Ca3In(LaO3)3 [R-3]; ML-HSE06 hybrid DFT; predicted bandgap energy: 5.00 eV
O4 Sc1 Ta1 [I-4m2, no. 119]; ML-DD-RSH-CAM with spin-orbit coupling; predicted bandgap energy: 5.53 eV
Sc3RhC4 [C2/m]; ML-HSE06 hybrid DFT; predicted bandgap energy: 0.00 eV
Ge2 I2 Mg1 O13 Sc2 [P-31m, no. 162]; ML-HSE06 hybrid DFT; predicted bandgap energy: 4.14 eV
Cs3 K1 N6 Re2 [C2/m, no. 12]; ML-HSE06 hybrid DFT; predicted bandgap energy: 2.74 eV
As1 F1 Ra1 Zn1 [P4/nmm, no. 129]; ML-HSE06 hybrid DFT; predicted bandgap energy: 0.86 eV
Bi6 O20 Sr1 V4 [P-1, no. 2]; ML-HSE06 hybrid DFT; predicted bandgap energy: 4.08 eV
As1 Ir1 [P21/c, no. 14]; ML-evGW0; predicted bandgap energy: 0.35 eV
Cu2 O1 Se3 Si1 Zn1 [Cc, no. 9]; ML-HSE06 hybrid DFT; predicted bandgap energy: 1.46 eV
B2 O5 Si1 [P3121, no. 152]; ML-HSE06 hybrid DFT; predicted bandgap energy: 8.36 eV
Rh3Se2 [C2/c]; ML-HSE06 hybrid DFT; predicted bandgap energy: 0.00 eV
Al18 Ga1 In17 P36 [Pm, no. 6]; ML-HSE06 with spin-orbit coupling; predicted bandgap energy: 2.27 eV
Cs2LuScS4 [P-3m1]; ML-HSE06 hybrid DFT; predicted bandgap energy: 2.84 eV
Al1 Cd1 Li1 Te3 [Cc, no. 9]; ML-HSE06 hybrid DFT; predicted bandgap energy: 2.69 eV
AcY17Ga6O36 [Cm]; ML-PBE0; predicted bandgap energy: 6.14 eV
BaNa2ZrF8 [P2/m]; ML-HSE06 hybrid DFT; predicted bandgap energy: 8.21 eV
F4 Sm1 Tl1 [Pnma, no. 62]; ML-HSE06+D3 (remark: 4f levels left out); predicted bandgap energy: 4.88 eV
Be4 Os1 Zr1 [F-43m, no. 216]; ML-GW (G0W0 from r2SCAN); predicted bandgap energy: 0.69 eV
Cd1 I12 Pb2 Sb1 Sr1 [P-1, no. 2]; ML-HSE06 hybrid DFT; predicted bandgap energy: 2.04 eV
Hf1 Ir1 O6 Sr2 [Fm-3m, no. 225]; ML-HSE06 hybrid DFT; predicted bandgap energy: 0.05 eV
LiFeGeO4 [Pnma]; ML-HSE06 hybrid DFT; predicted bandgap energy: 3.67 eV
NbO(PO4) [Pca21]; ML-HSE06 hybrid DFT; predicted bandgap energy: 4.32 eV
Al4 O12 Sb2 Sr1 [I4/m, no. 87]; ML-HSE06 hybrid DFT; predicted bandgap energy: 5.36 eV
KGa7Si2F30 [R-3m]; ML-HSE06 hybrid DFT; predicted bandgap energy: 7.88 eV
Ga6 Hf3 Mg1 O18 Si1 [R-3, no. 148]; ML-HSE06 hybrid DFT; predicted bandgap energy: 5.70 eV
Se6 Ti3 Zr1 [R-3, no. 148]; ML-HSE06 hybrid DFT; predicted bandgap energy: 0.08 eV
Ni2 O1 Sn1 Te2 [Cmc21, no. 36]; ML-HSE06 hybrid DFT; predicted bandgap energy: 0.00 eV
C11H11F2NO3 [P21, no. 4]; ML-G0W0 with spin-orbit coupling; predicted bandgap energy: 6.38 eV
TaOBr2Cl [C2/m]; ML-HSE06 hybrid DFT; predicted bandgap energy: 3.38 eV
Br2 F2 Mo1 [P2/c, no. 13]; ML-HSE06 hybrid DFT; predicted bandgap energy: 1.09 eV
Na2 Rb3 Sb3 Se9 Si1 [P1, no. 1]; ML-HSE06 hybrid DFT; predicted bandgap energy: 2.34 eV
La6Ga11TaO28 [C2]; ML-HSE06 hybrid DFT; predicted bandgap energy: 5.20 eV